Output of a DFT surrogate for real and hypothetical materials (not simulated directly):

[ML-r2SCAN+rVV10] melt-quenched amorphous Sb₁₇Te₃₃Se₅₀ (remark: a learned potential made the glass): formation energy = 0.0 eV atom⁻¹
[ML-r2SCAN+rVV10] melt-quenched amorphous 87.7SnO₂·7In₂O₃·5.3ZnO (remark: a learned potential made the glass): formation energy = -1.7 eV atom⁻¹
[ML-r2SCAN] a-Co₈₇Mo₄B₉ (remark: a learned potential made the glass): formation energy = 0.1 eV atom⁻¹
[ML-r2SCAN+rVV10] melt-quenched amorphous 32B₂O₃-28Ta₂O₅-40SiO₂ (mol%) (remark: a learned potential made the glass): formation energy = -2.8 eV atom⁻¹